Predictions of a model fitted to DFT for materials that may not exist:

With ML-r²SCAN, quasi-harmonic to first order, we obtain for Fe<sub>2</sub>NiBe [P4/nmm, no. 129] an α<sub>V</sub>/3 at 300 K (r2SCAN) of 11 10⁻⁶/K.